Please note that all values here are machine-learned estimates of the indicated method's results, not actual calculations or measurements. Some random noise has been added.

The entry for a single Te vacancy next to the Be_Te substitutional defect in molybdenum ditelluride monolayer records the estimated HSE06 pair binding energy (energy of the isolated neutral defects minus that of the neutral pair) as 0.2 eV.
The binding energy of the complex for neutral defects (energy released on pairing) for the (Zn_i + Mo_Sn) complex in rutile SnO2, according to estimated HSE06, is about 1.3 eV.
In the case of one N atom in place of a host Si atom at the interface of Ti₃Rh₅ on silicon (111) (remark: an idealized interface), the bulk-to-interface transfer energy (dopant energy at the best interface site minus that in the semiconductor) from estimated r²SCAN is about -2.0 eV.
Going by estimated HSE06, the association energy (neutral defects, isolated defects minus complex) for the C interstitial paired with the Mo interstitial (C_i–Mo_i) in o-HfO2 (#29) should be about 2.8 eV.
Estimated r2SCAN+rVV10 puts the relaxed separation work for silver (111) on C49-structured titanium disilicide (001) with P at 2/3 monolayer coverage where the two meet (remark: this method has passed no lab check, and failed one on pairs that react) at 1.16 J/m^2.
